Surrogate-model predictions.

According to ML-r2SCAN, La3Cu2In in #65 has a solar absorptance of an opaque sample of 41.0 %.
According to ML-r2SCAN, YMoB3 in Cmcm has a solar absorptance of an opaque sample of 46.1 %.
According to ML-r2SCAN+rVV10, ordered Sr2.5Ba0.5Mg2 in #155 has a solar absorptance of an opaque sample of 34.8 %.
At the ML-r2SCAN level, Sr5Pd2Ag in #63 shows a solar absorptance of an opaque sample of 40.1 %.
At the ML-r2SCAN level, Ag6ZnSn in #38 shows a solar absorptance of an opaque sample of 19.9 %.
At the ML-r2SCAN level, Nb8Ga in I4/mmm shows a solar absorptance of an opaque sample of 32.6 %.
According to ML-r2SCAN, ordered Zr0.75Hf0.25 in #44 has a solar absorptance of an opaque sample of 37.6 %.
At the ML-r2SCAN level, Mg2Pd6Sn in #164 shows a solar absorptance of an opaque sample of 34.5 %.
At the ML-r2SCAN level, LaAg2Bi in #194 shows a solar absorptance of an opaque sample of 47.6 %.
According to ML-r2SCAN, Sr2Au3Sn4Ge in #115 has a solar absorptance of an opaque sample of 38.7 %.
At the ML-r2SCAN level, Ce8PdSb2 in #12 shows a solar absorptance of an opaque sample of 40.8 %.
At the ML-r2SCAN level, La3Ru8B6 in #69 shows a solar absorptance of an opaque sample of 43.0 %.
According to ML-r2SCAN+rVV10, SrPdHfSe3 in #63 has a solar absorptance of an opaque sample of 66.5 %.
According to ML-r2SCAN, ErOsGa3 in #221 has a solar absorptance of an opaque sample of 49.0 %.
At the ML-r2SCAN level, Cu3SiS4 in #121 shows a solar absorptance of an opaque sample of 71.6 %.
At the ML-r2SCAN level, MnRuGe in P-62m shows a solar absorptance of an opaque sample of 46.9 %.